Properties predicted by machine learning for possibly hypothetical materials

Formula, Symmetry, Method, R at λ = 550 nm [%]
CaBi2, "C2/m, no. 12", ML-r2SCAN+rVV10, 56
ScYRu4P4, "P4/mmm, no. 123", ML-r2SCAN, 45
Ta5ZnSiSnOs, "P-6, no. 174", ML-r2SCAN, 54
Th5Si, P-62m, ML-r2SCAN, 74
MnAu14Al, P4/mmm, ML-r2SCAN, 61
SnPd2Pt, "R-3m, no. 166", ML-r2SCAN, 59
NbRhSn, "Pnma, no. 62", ML-r2SCAN, 54
Ag4Sn3Sb6Pt2, P21/m, ML-r2SCAN+rVV10, 63
Y2TiRe3, "Cmmm, no. 65", ML-r2SCAN, 54
Ti4Ir9Pd9Rh2, I4mm, ML-r2SCAN, 67
Ti4Fe5In, "P4/mmm, no. 123", ML-r2SCAN, 50
Sr2CuGa3, Fmmm, ML-r2SCAN, 58